Machine-learning estimates for real and hypothetical materials (not first-principles results):

ML-r²SCAN with HSE06 band edges run on dicalcium silicide [Pnma, no. 62], Si-site Al, under the most favorable growth conditions for the defect (remark: further charges may be stable) finished: formation energy with Fermi level in mid gap = 0.47 eV
ML-r²SCAN+rVV10 with HSE06 band edges run on Sr3AlSb3 [Cmce, no. 64], Sb-site Te, under the most favorable growth conditions for the defect (remark: further charges may be stable) finished: formation energy with Fermi level in mid gap = 0.53 eV
an ML model of the study of a defect (r²SCAN+rVV10, against HSE06's band edges) run on SnGe7Se8 [R3m], Al on Sn's site (remark: further charges may be stable) finished: defect's formation energy in mid-gap, under the growth that favours it = 1.16 eV
an ML model of the study of a defect (r²SCAN, against HSE06's band edges) run on La3YO6 [R-3, no. 148], interstitial H atom (remark: further charges may be stable) finished: defect's formation energy in mid-gap, under the growth that favours it = 0.80 eV
ML-r²SCAN with HSE06 band edges run on magnesium titanate [R-3, no. 148], Mg-site Er, under the most favorable growth conditions for the defect (remark: further charges may be stable) finished: formation energy with Fermi level in mid gap = -0.69 eV
ML-r²SCAN with HSE06 band edges run on NaAg3HfTe4 [P-43m, no. 215], Te-site Fe, under the most favorable growth conditions for the defect (remark: further charges may be stable) finished: formation energy with Fermi level in mid gap = 3.02 eV
ML-r²SCAN with HSE06 band edges run on Ti2Ir2MnAs [Pm, no. 6], interstitial H atom, under the most favorable growth conditions for the defect (remark: further charges may be stable) finished: formation energy with Fermi level in mid gap = 1.44 eV
ML-r²SCAN+rVV10 with HSE06 band edges run on Cu2HgSiTe3S [Cm], La on Hg's site, in the growth that favours it most (remark: further charges may be stable) finished: formation energy with Fermi level in mid gap = 1.92 eV
ML-r²SCAN with HSE06 band edges run on OsGe4 [C2221, no. 20], Ge-site P, under the most favorable growth conditions for the defect (remark: further charges may be stable) finished: formation energy with Fermi level in mid gap = 0.53 eV
an ML model of the study of a defect (r²SCAN, against HSE06's band edges, with one trapped carrier's self-interaction removed) run on LuCuW2O8 [P2/c, no. 13], O-site C (remark: further charges may be stable) finished: defect's formation energy in mid-gap, under the growth that favours it = 5.52 eV
ML-r²SCAN+rVV10 with HSE06 band edges run on HgGa4As4Se [R3m, no. 160], interstitial Br atom, under the most favorable growth conditions for the defect (remark: further charges may be stable) finished: formation energy with Fermi level in mid gap = 2.89 eV
ML-r²SCAN with HSE06 band edges run on yttria [Ia-3, no. 206], Y-site Mg, under the most favorable growth conditions for the defect (remark: further charges may be stable) finished: formation energy with Fermi level in mid gap = 0.78 eV
ML-r²SCAN+rVV10 with HSE06 band edges run on Cu2Al2Te3Se [C2, no. 5], Al-site N, under the most favorable growth conditions for the defect (remark: further charges may be stable) finished: formation energy with Fermi level in mid gap = 3.86 eV
ML-r²SCAN with HSE06 band edges run on MgZn2O3 [Imm2, no. 44], interstitial H atom, under the most favorable growth conditions for the defect (remark: further charges may be stable) finished: formation energy with Fermi level in mid gap = 0.64 eV
ML-r²SCAN with HSE06 band edges run on Ga7AlO12 [P-1, no. 2], vacancy on the Al sublattice, under the most favorable growth conditions for the defect (remark: further charges may be stable) finished: formation energy with Fermi level in mid gap = 5.65 eV
ML-r²SCAN with HSE06 band edges run on Mg3Al14O24 [Cm, no. 8], interstitial H atom, under the most favorable growth conditions for the defect (remark: further charges may be stable) finished: formation energy with Fermi level in mid gap = 0.93 eV
an ML model of the study of a defect (r²SCAN, against HSE06's band edges) run on TiPdGe [F-43m, no. 216], interstitial H atom (remark: further charges may be stable) finished: defect's formation energy in mid-gap, under the growth that favours it = 1.60 eV
an ML model of the study of a defect (r²SCAN, against HSE06's band edges, with one trapped carrier's self-interaction removed) run on zinc titanium nitride [Pna21, no. 33], Zn-site Li (remark: further charges may be stable) finished: defect's formation energy in mid-gap, under the growth that favours it = 0.97 eV
ML-r²SCAN with HSE06 band edges run on Ba3MgPtO6 [R-3c, no. 167], Mg-site Al, under the most favorable growth conditions for the defect (remark: further charges may be stable) finished: formation energy with Fermi level in mid gap = 1.62 eV
ML-r²SCAN+rVV10 with HSE06 band edges run on GaAlTe2 [R3m, no. 160], vacancy on the Te sublattice, under the most favorable growth conditions for the defect (remark: further charges may be stable) finished: formation energy with Fermi level in mid gap = 1.85 eV
ML-r²SCAN+rVV10 with HSE06 band edges run on Mg3CdTe4 [P-43m, no. 215], Cd-on-Mg antisite defect, under the most favorable growth conditions for the defect (remark: further charges may be stable) finished: formation energy with Fermi level in mid gap = -0.01 eV
an ML model of the study of a defect (r²SCAN+rVV10, against HSE06's band edges, with one trapped carrier's self-interaction removed) run on CdAlSbS [Cc, no. 9], vacancy on the Sb sublattice (remark: further charges may be stable) finished: defect's formation energy in mid-gap, under the growth that favours it = 2.55 eV
ML-r²SCAN with HSE06 band edges run on RbInGeCl6 [P21/c], Mg on Rb's site, in the growth that favours it most (remark: further charges may be stable) finished: formation energy with Fermi level in mid gap = 1.24 eV
ML-r²SCAN+rVV10 with HSE06 band edges run on BaZnSnS4 [Fdd2, no. 43], vacancy on the Sn sublattice, under the most favorable growth conditions for the defect (remark: further charges may be stable) finished: formation energy with Fermi level in mid gap = 2.21 eV